# Approximate values from a learned model for materials that may not exist (not calculations)

Tc₂AsO (R3̄m)
functional: ML-r2SCAN
interband ε2 at 1.25 eV: 29

Sn₄Pd₂SrCa (Pnna)
functional: ML-r2SCAN
interband ε2 at 1.25 eV: 20

Pt₂CrW₅ (P4̄m2)
functional: ML-r2SCAN
interband ε2 at 1.25 eV: 47

MnTi₁₅Si₁₆ (Cm)
functional: ML-r2SCAN
interband ε2 at 1.25 eV: 32

IrMg₆Te₂ (P6̄2m)
functional: ML-r2SCAN
interband ε2 at 1.25 eV: 10

RhNi₂Se₄ (P1̄)
functional: ML-r2SCAN
interband ε2 at 1.25 eV: 26

Co2In2Si (Cm)
functional: ML-r2SCAN
interband ε2 at 1.25 eV: 24

Fe₂VNb₆ (C2/m)
functional: ML-r2SCAN
interband ε2 at 1.25 eV: 49